# Output of a DFT surrogate for possibly hypothetical materials

Calculations on Cs2Nb3SnF13 (cesium niobium tin fluoride) (#107) with ML-DFT (r2SCAN) yield an ε_elec from r2SCAN of 2.73.

Calculations on the Hf3W/a-HfO2 interface with ML-DFT (r2SCAN) (remark: a learned potential made the glass; this method failed a lab check) yield an effective gate work function φm,eff of 3.49 eV.

Calculations on BaAl2O4 (barium aluminum oxide) (#4) with ML-DFT (r2SCAN) yield an average linear thermal expansivity at room temperature of 7.3 ×10⁻⁶ K⁻¹.

Calculations on P at an interstitial site in GeInTe3 (#148) with an ML model of the study of a defect (r2SCAN+rVV10, against HSE06's band edges) (remark: further charges may be stable) yield a defect formation enthalpy at mid-gap EF under the growth conditions most favourable to the defect of 1.67 eV.

With ML-hybrid DFT (HSE06), we obtain for Nb incorporated on the Hf sublattice in RbHfF5 (rubidium hafnium fluoride) (#64) (remark: further charges may be stable) a (+/0) CTL above the VBM of 5.12 eV.

With ML-DFT (r2SCAN), we obtain for the ScPd2Ga/AlGaN2(000-1) interface a specific interface energy γi of 0.63 J m⁻².

With ML-r2SCAN+rVV10, we obtain for scheelite-structured HfGeO4(001) with a Pt(001) overlayer (remark: this method failed a lab check) a work of separation (WoS) of 1.11 J m⁻².

Calculations on the (10-12) face of Ta2InC (tantalum indium carbide) (#194) with ML-DFT (r2SCAN) yield a vacuum work function of 3.86 eV.